HfSc₄SiN₄ (R3̄m) / ML-r2SCAN / predicted energy gap: 0.00 eV
BaAu2Bi2 (I4/mmm) / ML-r2SCAN / predicted energy gap: 0.00 eV
Ir₂MgCa₂ (C2/c) / ML-r2SCAN / predicted energy gap: 0.00 eV
W₃PtMn₄Ca₈O₂₄ (P1̄) / ML-r²SCAN+U / predicted energy gap: 0.64 eV